Q: What does ML-r2SCAN+rVV10 give for AgMg2AlS4 (No. 121)?
A: The pressure derivative of the band gap is 68 meV/GPa.

Task: estimate the ML-r2SCAN result for Bi4MnO7 (No. 12).
Answer: pressure derivative of the band gap -46 meV/GPa